Q: What does ML-r2SCAN give for an Ir3Al electrode on amorphous HfO2 (remark: a learned potential made the glass)?
A: The rigid work of separation is 2.59 J/m^2.

Task: estimate the ML-r2SCAN result for a largely disordered Ta3Ca electrode on amorphous ZrO2 (remark: a learned potential made the glass).
Answer: rigid work of separation 4.31 J/m^2

Q: What does ML-r2SCAN give for a crystalline BiNi electrode on amorphous HfO2 (remark: a learned potential made the glass)?
A: The rigid work of separation is 0.18 J/m^2.

Task: estimate the ML-r2SCAN result for crystalline Be3TaN4 on amorphous ZrO2 (remark: a learned potential made the glass).
Answer: rigid work of separation 3.15 J/m^2

Task: estimate the ML-r2SCAN result for an Al3Re electrode on amorphous ZrO2 (remark: a learned potential made the glass).
Answer: rigid work of separation 2.19 J/m^2

Task: estimate the ML-r2SCAN result for a Nb3Pt electrode on amorphous HfO2, with 2 interfacial O atoms per nm² (remark: a learned potential made the glass).
Answer: rigid work of separation 3.35 J/m^2

Q: What does ML-r2SCAN give for a largely disordered LaZr electrode on amorphous HfO2, with 4.5 interfacial O atoms per nm² (remark: a learned potential made the glass)?
A: The rigid work of separation is 3.64 J/m^2.

Q: What does ML-r2SCAN give for a crystalline Mo3Ti electrode on amorphous HfO2 (remark: a learned potential made the glass)?
A: The rigid work of separation is 2.92 J/m^2.

Q: What does ML-r2SCAN give for a crystalline W3Ta electrode on amorphous ZrO2, with 2 interfacial O atoms per nm² (remark: a learned potential made the glass)?
A: The rigid work of separation is 3.55 J/m^2.

Task: estimate the ML-r2SCAN result for a Zr3Sr electrode on amorphous ZrO2 (remark: a learned potential made the glass).
Answer: rigid work of separation 3.17 J/m^2

Task: estimate the ML-r2SCAN result for an AuTi electrode on amorphous SiO2 (remark: a learned potential made the glass).
Answer: rigid work of separation 1.14 J/m^2

Task: estimate the ML-r2SCAN result for a Ga3Hf electrode on amorphous HfSiO4 (remark: a learned potential made the glass).
Answer: rigid work of separation 0.59 J/m^2

Task: estimate the ML-r2SCAN result for a largely disordered LaTc electrode on amorphous HfO2, with 4.5 interfacial O atoms per nm² (remark: a learned potential made the glass).
Answer: rigid work of separation 3.40 J/m^2

Task: estimate the ML-r2SCAN result for a crystalline ZrWC2 electrode on amorphous Al2O3 (remark: a learned potential made the glass).
Answer: rigid work of separation 1.43 J/m^2

Task: estimate the ML-r2SCAN result for TiSi on amorphous SiO2 (remark: a learned potential made the glass).
Answer: rigid work of separation 1.20 J/m^2

Q: What does ML-r2SCAN give for a Be3V electrode on amorphous HfSiO4 (remark: a learned potential made the glass)?
A: The rigid work of separation is 2.13 J/m^2.

Task: estimate the ML-r2SCAN result for a crystalline WYC2 electrode on amorphous SiO2 (remark: a learned potential made the glass).
Answer: rigid work of separation 1.93 J/m^2

Q: What does ML-r2SCAN give for crystalline OsRu on amorphous HfSiO4 (remark: a learned potential made the glass)?
A: The rigid work of separation is 0.91 J/m^2.

Task: estimate the ML-r2SCAN result for largely disordered Zr3Ca on amorphous HfSiO4 with 4.5 O/nm² between them (remark: a learned potential made the glass).
Answer: rigid work of separation 2.71 J/m^2

Q: What does ML-r2SCAN give for a Hf3V electrode on amorphous ZrO2, with 2 interfacial O atoms per nm² (remark: a learned potential made the glass)?
A: The rigid work of separation is 4.46 J/m^2.

Task: estimate the ML-r2SCAN result for a MnTa electrode on amorphous Al2O3, with 4.5 interfacial O atoms per nm² (remark: a learned potential made the glass).
Answer: rigid work of separation 2.44 J/m^2

Task: estimate the ML-r2SCAN result for a crystalline ZnPt electrode on amorphous HfO2 (remark: a learned potential made the glass).
Answer: rigid work of separation 1.39 J/m^2

Q: What does ML-r2SCAN give for a crystalline Be electrode on amorphous HfSiO4 (remark: a learned potential made the glass)?
A: The rigid work of separation is 1.38 J/m^2.

Q: What does ML-r2SCAN give for an AlPb electrode on amorphous ZrO2 (remark: a learned potential made the glass)?
A: The rigid work of separation is 1.21 J/m^2.

Q: What does ML-r2SCAN give for a crystalline AlV electrode on amorphous HfO2 (remark: a learned potential made the glass)?
A: The rigid work of separation is 2.51 J/m^2.

Task: estimate the ML-r2SCAN result for an Al3Si electrode on amorphous Al2O3, with 4.5 interfacial O atoms per nm² (remark: a learned potential made the glass).
Answer: rigid work of separation 2.66 J/m^2

Task: estimate the ML-r2SCAN result for a Re3Cr electrode on amorphous Al2O3, with 2 interfacial O atoms per nm² (remark: a learned potential made the glass).
Answer: rigid work of separation 2.05 J/m^2

Q: What does ML-r2SCAN give for a crystalline W3TiN4 electrode on amorphous HfO2 (remark: a learned potential made the glass)?
A: The rigid work of separation is 2.39 J/m^2.

Q: What does ML-r2SCAN give for W3Ir on amorphous HfO2 with 2 O/nm² between them (remark: a learned potential made the glass)?
A: The rigid work of separation is 3.15 J/m^2.

Q: What does ML-r2SCAN give for a Pb3Ca electrode on amorphous SiO2 (remark: a learned potential made the glass)?
A: The rigid work of separation is 0.89 J/m^2.

Task: estimate the ML-r2SCAN result for YTi on amorphous HfO2 (remark: a learned potential made the glass).
Answer: rigid work of separation 3.85 J/m^2

Q: What does ML-r2SCAN give for a crystalline MoC electrode on amorphous ZrO2, with 2 interfacial O atoms per nm² (remark: a learned potential made the glass)?
A: The rigid work of separation is 3.08 J/m^2.